- monoclinic BiCdSe2I (space group C2/m, monoclinic): ML-r2SCAN+rVV10 and r2SCAN effective mass of the hole polaron 1.3 m_e
- monoclinic TeS2 (tellurium disulfide) (space group C2, monoclinic): ML-r2SCAN+rVV10 and r2SCAN effective mass of the hole polaron 0.5 m_e
- Li3InRh2O6 (space group C2/m): ML-r²SCAN effective mass of the hole polaron 9 m_e
- orthorhombic RbCeCuSe3 (space group Cmcm, orthorhombic): ML-r2SCAN+rVV10 and r2SCAN effective mass of the hole polaron 2.7 m_e
- Rb3Cu3P2 (space group R-3m): ML-r²SCAN effective mass of the hole polaron 1.9 m_e
- orthorhombic BaNb2O4 (space group Pbcm, orthorhombic): ML-r²SCAN effective mass of the hole polaron 0.7 m_e
- monoclinic Mg2CdTe3 (space group Cc, monoclinic): ML-r2SCAN+rVV10 and r2SCAN effective mass of the hole polaron 0.9 m_e
- orthorhombic Ca3InSb3 (space group Pnma, orthorhombic): ML-r2SCAN+rVV10 and r2SCAN effective mass of the hole polaron 0.26 m_e
- monoclinic Sr2PbSeS2 (space group C2/m, monoclinic): ML-r2SCAN+rVV10 and r2SCAN effective mass of the hole polaron 1.5 m_e
- K2CdSnTe2S2 (space group C2): ML-r²SCAN effective mass of the hole polaron 1.3 m_e
- monoclinic ZrSn2S4 (space group Cm, monoclinic): ML-r²SCAN effective mass of the hole polaron 0.6 m_e
- trigonal ordered Cd0.2Zn0.8S (space group P3m1, trigonal): ML-r2SCAN+rVV10 and r2SCAN effective mass of the hole polaron 1.8 m_e
- rhombohedral Na3Sc3TiS8 (space group R-3, rhombohedral): ML-r2SCAN+rVV10 and r2SCAN effective mass of the hole polaron 1.0 m_e
- orthorhombic CdMg2O3 (space group Immm, orthorhombic): ML-r²SCAN effective mass of the hole polaron 4 m_e
- monoclinic MgCaS2 (space group Cm, monoclinic): ML-r²SCAN effective mass of the hole polaron 1.6 m_e
- orthorhombic AgCd2InS4 (space group Pnma, orthorhombic): ML-r²SCAN effective mass of the hole polaron 1.3 m_e